Predictions of a model fitted to DFT for possibly hypothetical materials (not calculations).

ML-hybrid DFT (HSE06) run on MgZnS2 (Pmn21, #31) finished: estimated band gap = 3.86 eV
ML-hybrid DFT (HSE06) run on NiZrSnO6 (Pna21, #33) finished: estimated band gap = 2.26 eV
ML-hybrid DFT (HSE06) run on Na3Zn4InF12 (P1, #1) finished: estimated band gap = 4.46 eV
ML-hybrid DFT (HSE06) run on Sr2CePtO6 (Fm-3m, #225) finished: estimated band gap = 3.05 eV